Estimated by a model fitted to DFT

With ML-predicted r2SCAN+rVV10, we obtain for bct In(101) deposited on monoclinic LaNbO₄(110) (remark: this method failed a lab check: work of separation) a work of interfacial separation of 0.62 J m-2.

Calculations on cubic BaNbO₃(110) deposited on NaCl-type LiI(110) with ML-predicted r2SCAN+rVV10 (remark: this method failed a lab check: work of separation) yield a work of interfacial separation of 1.32 J m-2.